{"compound": "P31c Si3N4(10-10) on P-3m1 CaMg2Sb2(10-11), fit 2", "method": "ML-r2SCAN+rVV10", "interfacial dipole [eV]": 0.76}
{"compound": "ScPd3 (100) (Pm-3m) grown on Bi2O2Se (101) (I4/mmm)", "method": "ML-r2SCAN+rVV10", "interfacial dipole [eV]": 0.94}
{"compound": "MgSe (100) (Fm-3m) grown on Bi2O2Se (112) (I4/mmm)", "method": "ML-r2SCAN+rVV10", "interfacial dipole [eV]": 0.39}
{"compound": "SrN6 (001) (Fddd) grown on AlP (110) (F-43m)", "method": "ML-r2SCAN+rVV10", "interfacial dipole [eV]": -0.57}